Learned estimates of DFT results for known or invented materials (not simulated directly):

[ML-r2SCAN shifted to the HSE06 gap] RbLiU2W2O13 (P21/m): α_direct at λ = 589 nm = 0.0 per μm